Surrogate-model predictions

[ML-HSE06] quartz-type GeO2, nearest-neighbour pair of Sr substituting for Ge and the Fe_i defect (remark: shallow levels aren't counted): 0/-1 ionization level above the VBM = 3.38 eV
[surrogate HSE06] α-quartz SiO2, interstitial N next to Ge on the Si sublattice (remark: shallow levels aren't counted): location of ε(+2/+1) above the valence band edge = 0.74 eV
[estimated HSE06] monoclinic HfO2 [P21/c], N atom at an interstitial site beside Lu on the Hf site (remark: shallow levels aren't counted): E(-1/-2) − E_VBM = 2.87 eV
[surrogate HSE06] θ-Al2O3 [C2/m], Re at a site normally held by Al with the Mo_Al substitutional defect as its nearest neighbour (remark: shallow levels aren't counted): E(0/-1) − E_VBM = 5.27 eV
[ML-predicted HSE06] MgO [Fm-3m], Ti_Mg substitutional defect as a nearest neighbour of one C atom in place of a host O atom (remark: shallow levels aren't counted): E(0/-1) − E_VBM = 4.73 eV
[surrogate HSE06] monoclinic ZrO2 [P21/c], Hf on the Zr sublattice as a nearest neighbour of the S-on-O substitution (remark: shallow levels aren't counted): transition level above valence band (+6/+4) = 1 eV
[estimated HSE06] zinc-blende AlAs [F-43m], complex of a vacant Al site and a Na atom at an interstitial site (remark: shallow levels aren't counted): thermodynamic 0/-1 level above the valence band = 0.59 eV
[ML-HSE06] diamond-cubic Ge, Ag on Ge's site next to Zn on Ge's site (remark: shallow levels aren't counted): transition level above valence band (-1/-2) = 0.33 eV
[estimated HSE06] cassiterite (SnO2), B on Sn's site next to F on O's site (remark: shallow levels aren't counted): transition level above valence band (+1/0) = 0.54 eV
[surrogate HSE06] 2H-WSe2 [P63/mmc], one Cr atom in an interstitial position next to the Br_Se substitutional defect (remark: shallow levels aren't counted): transition level above valence band (+2/+1) = 0.83 eV
[estimated HSE06] wurtzite GaN [P63mc], interstitial F next to interstitial vanadium (V, which isn't a vacancy) (remark: shallow levels aren't counted): transition level above valence band (+1/0) = 2.56 eV
[ML-estimated HSE06] 3C-SiC [F-43m], Be_Si-Sb_Si pair (remark: shallow levels aren't counted): thermodynamic +1/0 level above the valence band = 0.02 eV
[surrogate HSE06] wurtzite AlN, Br_N-O_N complex (remark: shallow levels aren't counted): ε(+3/+1) − E_V = 3.62 eV
[ML-estimated HSE06] β-Ga2O3, one Al atom in place of a host Ga atom immediately neighbouring a single Sb atom replacing Ga (remark: shallow levels aren't counted): ε(+2/0) − E_V = 3.39 eV
[estimated HSE06] zinc-blende InP, Nb_In-Sr_In complex (remark: shallow levels aren't counted): transition level above valence band (+1/0) = 1.07 eV
[estimated HSE06] CaF2 [Fm-3m], tellurium substituting for fluorine paired with a nitrogen interstitial (remark: shallow levels aren't counted): ε(-1/-2) − E_V = 5.42 eV
[ML-estimated HSE06] hexagonal La2O3 [P-3m1], Ge on the La site paired with a P_La substitution (remark: shallow levels aren't counted): transition level above valence band (+3/+1) = 3.19 eV
[estimated HSE06] InGaZnO4 [P2/m], Be_Zn-Ti_In pair, an ordered alloy (remark: shallow levels aren't counted): +2/+1 thermodynamic level (from VBM) = 0.05 eV
[estimated HSE06] zinc-blende ZnSe [F-43m], Cr at an interstitial site in the first coordination shell of B substituting for Zn (remark: shallow levels aren't counted): position of the +3/+2 level above the VBM = 0.16 eV
[ML-estimated HSE06] cubic Sc2O3 [Ia-3], complex of one Sn atom in place of a host Sc atom and the Cd-on-Sc substitution at nearest-neighbour separation (remark: shallow levels aren't counted): thermodynamic charge transition level (+1/0) from the valence band = 0.78 eV
[surrogate HSE06] cubic BN, Al on the B site paired with Re on the B site (remark: shallow levels aren't counted): +1/0 level relative to the VBM = 3.75 eV
[ML-estimated HSE06] HfZrO4 [Pc], substitutional Ti on the Hf site next to the F interstitial, an ordered alloy (remark: shallow levels aren't counted): (-2/-3) level measured from the valence band maximum = 5.09 eV
[ML-estimated HSE06] silicon, lithium atom at an interstitial site beside bismuth in place of one silicon atom (remark: shallow levels aren't counted): transition level above valence band (+1/0) = 0.94 eV
[surrogate HSE06] wurtzite ZnO [P63mc], Fe on Zn's site next to Nb on Zn's site (remark: shallow levels aren't counted): transition level for +4/+3 relative to the VBM = 0.52 eV